Predictions of a model fitted to DFT for possibly hypothetical materials (not first-principles results):

Within ML-r2SCAN+U, AgFeC2O6 in R-3 (at 300 K) is found to have a κ_lat without phonon-isotope scattering of 3.2 W/m·K.